Neural-network predictions for materials that may not exist (not first-principles results)

Al1 Na3 O12 Os2 Si2 (I41/acd), (001) face by an ML model of the study of adsorption in HSE06+D4 (starting from r²SCAN's structures) -> HSE06-D4 adsorption energy of OH 0.27 eV
Be2 Rh2 Ti1 (I4/mmm), (110) face by an ML model of the study of adsorption in HSE06+D4 (starting from r²SCAN's structures) -> HSE06-D4 adsorption energy of CO -2.23 eV
LiMnO(AsO4) (P-1), (20-3) surface by an ML model of the study of adsorption in HSE06+D4 (starting from r²SCAN's structures) -> H adsorption energy (HSE06+D4) -2.61 eV
ThPSe (P4/nmm), (001) surface by an ML model of the study of adsorption in HSE06 (starting from r²SCAN+rVV10's structures) -> CO adsorption energy (HSE06) -0.24 eV
Ge1 O3 Ti1 (R3c), (11-20) face by ML-r2SCAN -> r2SCAN-calculated hydrogen adsorption energy ΔE_H 0.16 eV
Ir1 Ru2 Sc2 Si1 (Cmcm), (011) face by ML-RPBE -> nitrogen adsorption energy calculated with the RPBE functional -1.03 eV
Bi1 Sb1 Te3 (P2/m), (001) face by an ML model of the study of adsorption in HSE06 (starting from r²SCAN's structures) -> CO adsorption energy (HSE06) 0.00 eV
Eu2 Ge1 O4 (I4/mmm), (103) face by an ML model of the study of adsorption in HSE06+D4 (starting from r²SCAN's structures) -> Cl adsorption energy (HSE06+D4) -1.89 eV
Zr5Sn4N3 (P-3m1), (01-11) surface by an ML model of the study of adsorption in HSE06+D4 (starting from r²SCAN's structures) -> HSE06-D4 adsorption energy of OH -1.47 eV
C4 Mo1 W8 (C2/m), (510) face by ML-RPBE -> hydrogen adsorption energy calculated with the RPBE functional -0.75 eV
Al18 Ca4 La1 Sr1 (R-3m), (10-14) face by ML-RPBE -> chlorine adsorption energy calculated with the RPBE functional -1.98 eV
In2 Ta1 Zn3 (P4/mmm), (212) face by an ML model of the study of adsorption in HSE06 (starting from r²SCAN's structures) -> OH adsorption energy (HSE06) -1.16 eV
O24 P6 V1 W3 (P1), (1-10) face by ML-r2SCAN -> E_ads of CO (r2SCAN) -1.18 eV
Mn28 Ta1 Tb6 V4 (P63mc), (0001) face by ML-RPBE -> hydrogen adsorption energy calculated with the RPBE functional -0.75 eV
In1 Sn3 V1 (P-3m1), (0001) face by ML-r2SCAN -> E_ads of H2O (r2SCAN) -0.21 eV
Al1 B2 Ir1 (P2/c), (100) face by an ML model of the study of adsorption in HSE06+D4 (starting from r²SCAN's structures) -> H adsorption energy (HSE06+D4) -0.50 eV